| crystal | space group | system | functional | energy cost of swapping two nearby atoms [eV] |
|---|---|---|---|---|
| In4AsP3 | P-43m | As and In on each other's sites, charge: 0 | ML-r²SCAN+rVV10 | 3.11 |
| Ti11O14 | #12 | O_Ti + Ti_O antisite pair, charge: 0 | ML-r²SCAN | 5.90 |
| La5TiAl13Ni9 | #139 | Ni_Ti + Ti_Ni antisite pair, charge: 0 | ML-r²SCAN | 0.82 |
| Y2Pt2Cu | #71 | Cu_Pt + Pt_Cu antisite pair, charge: 0 | ML-r²SCAN | 0.68 |
| Sc5Ge3 | #193 | Sc_Ge + Ge_Sc antisite pair, charge: 0 | ML-r²SCAN | 5.01 |
| Hf2Zr4Zn9Cu14Pd7 | Fmmm | Hf and Pd on each other's sites, charge: 0 | ML-r²SCAN | 1.02 |
| W3Ni | Pm-3n | W and Ni on each other's sites, charge: 0 | ML-r²SCAN | 1.24 |
| PbSn3Te4 | Cmmm | Pb and Sn on each other's sites, charge: 0 | ML-r²SCAN+rVV10 | -0.05 |
| C4H14Br4N2Pb | #2 | Pb_Br + Br_Pb antisite pair, charge: 0 | ML-r²SCAN | 3.37 |
| AuMn6Ge6 | #191 | Ge_Mn + Mn_Ge antisite pair, charge: 0 | ML-r²SCAN | 1.89 |
| Fe2CoCu6Te2O17 | C2/c | Fe and Cu on each other's sites, charge: 0 | ML-r²SCAN | 0.39 |
| Sr2Si | Pnma | Sr and Si on each other's sites, charge: 0 | ML-r²SCAN | 4.35 |
| As9SmTe6 | I4/m | Sm–As antisite pair, charge: 0 | ML-r²SCAN+rVV10 | 1.79 |
| CePdSb2 | I4mm | Ce–Pd antisite pair, charge: 0 | ML-r²SCAN | 2.72 |
| Ni7PdP8 | #2 | Ni_Pd + Pd_Ni antisite pair, charge: 0 | ML-r²SCAN | 0.15 |
| CrV2(PO4)3 | #15 | V–P antisite pair, charge: 0 | ML-r²SCAN+U | 1.75 |
| CaLa2Rh2 | P4/mbm | Rh and Ca on each other's sites, charge: 0 | ML-r²SCAN | 2.43 |
| Ge4SSe3 | R3m | Ge and S on each other's sites, charge: 0 | ML-r²SCAN+rVV10 | 1.43 |
| NiNb3Te6 | #182 | Nb_Ni + Ni_Nb antisite pair, charge: 0 | ML-r²SCAN | 1.59 |
| Sc4PTe2S | #10 | Sc_P + P_Sc antisite pair, charge: 0 | ML-r²SCAN+rVV10 | 5.62 |
| Nb2Si | #62 | Nb_Si + Si_Nb antisite pair, charge: 0 | ML-r²SCAN | 3.89 |
| Ba3Ga4Sn4 | #71 | Ga_Sn + Sn_Ga antisite pair, charge: 0 | ML-r²SCAN | 0.06 |
| TiRh3 | P63/mmc | Rh and Ti on each other's sites, charge: 0 | ML-r²SCAN | 1.54 |
| PrSbTe | #129 | Sb_Te + Te_Sb antisite pair, charge: 0 | ML-r²SCAN+rVV10 | 1.45 |